Surrogate-model predictions

P41212 TeO2(101) on Cmcm InBr(010) | ML-estimated r2SCAN+rVV10 | work of separation: 0.4 J/m²
Cmc21 Mg2PN3(100) on Ibam SiS2(100) | ML-estimated r2SCAN+rVV10 | work of separation: 0.33 J/m²
BaMoO3(100) [Pm-3m]/WSe2(0001) [P63/mmc] stack | ML-estimated r2SCAN+rVV10 (remark: this method failed a lab check: work of separation) | work of separation: 0.91 J/m²
P4/mmm MnIr(101) on P6322 Ni3N(0001) | ML-estimated r2SCAN+rVV10 | work of separation: 4.5 J/m²
MgSe(100) [Fm-3m]/Se(10-10) [P3121] stack | ML-estimated r2SCAN+rVV10 | work of separation: 0.25 J/m²
WN(10-10) [P-6m2]/BiCuS2(001) [Pnma] stack | ML-estimated r2SCAN+rVV10 (remark: this method failed a lab check: work of separation) | work of separation: 0.45 J/m²
Na(110) [Im-3m]/Mo2GaC(10-12) [P63/mmc] stack | ML-estimated r2SCAN+rVV10 | work of separation: 1.38 J/m²
R-3m Y2C(10-14) on Fm-3m ThN(100) | ML-estimated r2SCAN+rVV10 | work of separation: 2.54 J/m²
CuAu(101)/rock salt-type BaO(001) | ML-estimated r2SCAN+rVV10 (remark: this method failed a lab check: a work of adhesion's change between two substrates) | work of separation: 0.85 J/m²
NiAl(110)/tugarinovite-type WO2(111) | ML-estimated r2SCAN+rVV10 (remark: this method has passed no lab check, and failed one on pairs that react) | work of separation: 1.96 J/m²
ErSb(100) [Fm-3m]/OsAs2(010) [Pnnm] stack | ML-estimated r2SCAN+rVV10 (remark: this method failed a lab check: work of separation) | work of separation: 1.19 J/m²
Rh(111) [Fm-3m]/IrGe4(0001) [P3121] stack | ML-estimated r2SCAN+rVV10 | work of separation: 3.72 J/m²
Ag(100) [Fm-3m]/Ti(10-10) [P63/mmc] stack | ML-estimated r2SCAN+rVV10 | work of separation: 3.01 J/m²
Au(111) [Fm-3m]/LaPd3(111) [Pm-3m] stack | ML-estimated r2SCAN+rVV10 | work of separation: 2.76 J/m²
I-42d CuAlSe2(110) on P-3m1 SrZn2P2(10-11) | ML-estimated r2SCAN+rVV10 | work of separation: 0.54 J/m²
Sb2S3(100) [Pnma]/RuAl2(001) [Fddd] stack | ML-estimated r2SCAN+rVV10 | work of separation: 1.19 J/m²
CsBr(110) [Pm-3m]/Ba2CaWO6(101) [I4/m] stack | ML-estimated r2SCAN+rVV10 | work of separation: 0.72 J/m²
Ti3O(0001) [P-31c]/YGe(001) [Cmcm] stack | ML-estimated r2SCAN+rVV10 | work of separation: 2.76 J/m²
NbRu(101) [P4/mmm]/WC(10-11) [P-6m2] stack | ML-estimated r2SCAN+rVV10 | work of separation: 4.81 J/m²
V3Si(110) [Pm-3n]/Ga3PO7(11-20) [R3m] stack | ML-estimated r2SCAN+rVV10 (remark: this method failed a lab check: work of separation) | work of separation: 3.82 J/m²
MnPd(001) [P4/mmm]/MgPd(100) [Pm-3m] stack | ML-estimated r2SCAN+rVV10 | work of separation: 3.21 J/m²
BeO2H2(101) [P212121]/MoTe2(0001) [P63/mmc] stack | ML-estimated r2SCAN+rVV10 | work of separation: 0.21 J/m²
F-43m InSb(110) on Fm-3m BaS(100) | ML-estimated r2SCAN+rVV10 | work of separation: 0.38 J/m²
SrP(10-10) [P-62m]/BaMgF4(010) [Cmc21] stack | ML-estimated r2SCAN+rVV10 | work of separation: 0.87 J/m²
V3Si(110) [Pm-3n]/ZrMo2(111) [Fd-3m] stack | ML-estimated r2SCAN+rVV10 | work of separation: 5.39 J/m²
Pm-3n Nb3Pt(110) on Ia-3 In2O3(110) | ML-estimated r2SCAN+rVV10 (remark: this method failed a lab check: work of separation) | work of separation: 3.72 J/m²
LaPb3(111) [Pm-3m]/TiTe2(0001) [P-3m1] stack | ML-estimated r2SCAN+rVV10 | work of separation: 0.63 J/m²
BaF2(111) [Fm-3m]/Ag3AsS4(010) [Pmn21] stack | ML-estimated r2SCAN+rVV10 | work of separation: 0.31 J/m²
Pm-3m ScPt3(111) on P4/mbm Hf3Si2(110) | ML-estimated r2SCAN+rVV10 | work of separation: 4.63 J/m²
Ni3P(110) [I-4]/NbO(100) [Pm-3m] stack | ML-estimated r2SCAN+rVV10 | work of separation: 3.72 J/m²
HfB12(111) [Fm-3m]/HfGe2(010) [Cmcm] stack | ML-estimated r2SCAN+rVV10 | work of separation: 4.15 J/m²
Sn(110) [I41/amd]/K3Bi(0001) [P63/mmc] stack | ML-estimated r2SCAN+rVV10 (remark: this method failed a lab check: work of separation) | work of separation: 0.78 J/m²